compound; space group; method; remark; result
trigonal Sr2PoCl2; P-3m1; ML-r2SCAN+rVV10; -; mean electron mass 0.49 electron masses
rhombohedral Zr4TeO2; R-3m; ML-r²SCAN; -; shear modulus 72 GPa
Sr6Sb2ON; Fm-3m; ML-r2SCAN+rVV10; -; bulk modulus 51.0 GPa
Sn(100) on PtSi(011) (MnP structure); -; ML-r2SCAN+rVV10; this method failed a lab check; work of separation 1.50 J/m²
Ra3In13GaSe23; Pm; ML-r²SCAN; -; hole mass 3.03 m_e
tetragonal Pd5Zr2Mg; I4/mmm; ML-r²SCAN; -; predicted band gap 0.00 eV
SrHfO3/KNbO3 heterojunction, strained to SrTiO3 (001); -; an ML model of a dielectric-dependent hybrid with spin–orbit coupling; this method failed a lab check; electron barrier from the first layer into the second -3.12 eV
orthorhombic GaZnCuTi; Pmmm; ML-r²SCAN; -; energy of formation -0.27 eV per atom